| Compound | Theory | Remark | Static dielectric constant |
|---|---|---|---|
| amorphous Sb7Se81Nb12 | ML-r²SCAN | a learned potential made the glass | 13 |
| glassy (In₂O₃)₀.₆₄(P₂O₅)₀.₂₄(Al₂O₃)₀.₁₂ | ML-r²SCAN | a learned potential made the glass | 12 |
| glassy (Al₂O₃)₀.₄₇₂(B₂O₃)₀.₂₄₁(Na₂O)₀.₁₃₉(TiO₂)₀.₁₄₈ | ML-r²SCAN | a learned potential made the glass | 7.1 |
| glassy (P₂O₅)₀.₇₂(La₂O₃)₀.₂₈ | ML-r²SCAN | a learned potential made the glass | 9 |
| glassy (SiO₂)₀.₄₇₄(B₂O₃)₀.₁₅₄(Al₂O₃)₀.₁₂₈(ZrO₂)₀.₂₄₄ | ML-r²SCAN | a learned potential made the glass | 6.6 |
| glassy Ge₂₁Te₆₀S₁₉ (at.%) | ML-r²SCAN | a learned potential made the glass | 21 |
| amorphous Si56La20Ti13P11 oxide | ML-r²SCAN | a learned potential made the glass | 9 |
| amorphous C74B16N10 at 2.812 g/cm³ | ML-r²SCAN | a learned potential made the glass | 12 |
| glassy Ge₂As₃₈Se₆₀ (at.%) | ML-r²SCAN | a learned potential made the glass | 11 |
| glassy Si₁₇Sb₃₅Se₄₈ (at.%) | ML-r²SCAN | a learned potential made the glass | 16 |
| amorphous Pb26Sn54Te20 | ML-r²SCAN | a learned potential made the glass | 33 |
| glassy (Ta₂O₅)₀.₃₉₉(SiO₂)₀.₆₀₁ | ML-r²SCAN | a learned potential made the glass | 10 |
| amorphous Zr55Mg30Ta15 oxide | ML-r²SCAN | a learned potential made the glass | 20 |
| glassy (GeO₂)₀.₇₅(CaO)₀.₂₅ | ML-r²SCAN | a learned potential made the glass | 9 |
| glassy (La₂O₃)₀.₄₆₇(TiO₂)₀.₃₆₁(Sc₂O₃)₀.₀₉₈(B₂O₃)₀.₀₇₄ | ML-r²SCAN | a learned potential made the glass | 23 |
| glassy Si₂₉As₁₁Te₆₀ (at.%) | ML-r²SCAN | a learned potential made the glass | 12 |
| glassy (HfO₂)₀.₆₅₉(Al₂O₃)₀.₁₇₆(ZrO₂)₀.₁₆₅ | ML-r²SCAN | a learned potential made the glass | 17 |
| glassy Hf₀.₇₈Si₀.₂₂O₁.₃₆N₀.₄₃ | ML-r²SCAN | a learned potential made the glass | 18 |
| amorphous Ge20Se52Te28 | ML-r²SCAN | a learned potential made the glass | 13 |
| glassy (SiO₂)₀.₇₀₁(K₂O)₀.₂₀₁(Na₂O)₀.₀₅₈(P₂O₅)₀.₀₃₉ | ML-r²SCAN | a learned potential made the glass | 5.7 |
| amorphous In60Ga20Si20 oxide | ML-r²SCAN | a learned potential made the glass | 12 |
| amorphous Al67Ge33 oxide | ML-r²SCAN | a learned potential made the glass | 9 |
| amorphous Sn57Sb43 oxide | ML-r²SCAN | a learned potential made the glass | 15 |
| glassy (SnO₂)₀.₃₈(ZnO)₀.₃₆(SiO₂)₀.₂(ZrO₂)₀.₀₆ | ML-r²SCAN | a learned potential made the glass | 12 |
| glassy P₂O₅–Nb₂O₅ (79 mol% P₂O₅, 21 mol% Nb₂O₅) | ML-r²SCAN | a learned potential made the glass | 9 |
| glassy (PbO)₀.₅₂₈(Ta₂O₅)₀.₂₂₇(SiO₂)₀.₂₄₅ | ML-r²SCAN | a learned potential made the glass | 17 |
| glassy (ZnO)₀.₅₇(HfO₂)₀.₃₆(ZrO₂)₀.₀₇ | ML-r²SCAN | a learned potential made the glass | 17 |
| glassy (HfO₂)₀.₈₅₁(Sc₂O₃)₀.₀₉₂(Ta₂O₅)₀.₀₅₇ | ML-r²SCAN | a learned potential made the glass | 20 |
| glassy HfO₂–Ta₂O₅–ZrO₂ (82.6 mol% HfO₂, 8.7 mol% Ta₂O₅, 8.7 mol% ZrO₂) | ML-r²SCAN | a learned potential made the glass | 20 |
| glassy Ge₂₂As₈Se₇₀ (at.%) | ML-r²SCAN | a learned potential made the glass | 8 |
| amorphous Al81Ni19 oxynitride with 46% N | ML-r²SCAN | a learned potential made the glass | 10 |
| glassy Ta₃₅La₁₇N₄₈ (at.%, 3.587 g/cm3) | ML-r²SCAN | a learned potential made the glass | 15 |